Rough figures, taken from calculations and perturbed at random

- zinc-blende InP (space group F-43m), nearest-neighbor pair of Zn on the In site and C on the P site: approximate HSE06 (remark: C_P–Zn_In(+2) can rearrange into a lower defect; the host may rearrange around C_P–Zn_In(+2)) charge-conserving binding energy for C_P(-1) + Zn_In(-1) + 4 h⁺ → C_P–Zn_In(+2) 0.24 eV